Estimates, from a fitted model

# ML-estimated highest phonon frequency [cm^-1]; ML-estimated heat of formation [eV atom⁻¹]; ML-estimated atomic volume [Å³/atom]; ML-estimated Debye temperature Θ_D [kelvin]; ML-estimated thermal conductivity [W/m·K]
Mg2Ti0.8Sn0.2O4, 766, -3.1, 10.6, 670, 4.45
K1 O6 Os1 Sr2, 808, -2.2, 14.7, 310, 1.74
Au1 Cs1 S5, 473, -0.38, 27, 150, 0.91
Ge8 K2 V3, 316, -0.23, 19.8, 300, 5.2
Ga3 Hf4, 285, -0.51, 19.0, 290, 12.2
Al1 Se3 Tb1, 364, -1.6, 25, 230, 0.97
Ag2 O2 Sr1, 472, -1.3, 16.6, 240, 1.39
Al12 Er1 Ru4, 425, -0.58, 15.6, 460, 12.1
O17 P6 Se1, 1335, -2.1, 12.8, 430, 2.63
Cs3 Er2 I12 Na3, 170, -1.6, 44, 110, 0.404
Cl3 Er2 O2, 591, -3.1, 19.5, 240, 3.15
H3 K1 Sr1, 1027, -0.48, 19.0, 330, 3.78
Fe1 Nb1 O6 Zn2, 763, -2.2, 10.8, 500, 2.99
F14 Hg6 O1 Y2, 539, -2.4, 14.3, 210, 0.69
W0.7Mo0.3PbO4, 958, -1.9, 14.9, 230, 1.32
Na1 Nd1 O8 W2, 921, -2.7, 13.2, 320, 2.47
Sr3.95Eu0.05P2.6 (I-43d, #220), 239, -1.2, 31, 260, 1.43
Mn1 O4 Si1, 987, -2.4, 11.0, 600, 8.5
Er2Te0.96Se0.04O6, 785, -2.9, 12.8, 420, 3.30
Ba3 Be1 Nb2 O9, 864, -3.2, 13.7, 430, 2.18
Ge7 S16 Sr2, 442, -0.78, 24, 260, 1.00
Li2Mn0.9Cu0.1O2, 641, -2.0, 9.3, 590, 4.13
Ba0.92Zn0.08TiS3, 394, -1.9, 23, 290, 0.400
In2 Ru2 Y1, 253, -0.30, 19.8, 250, 16.1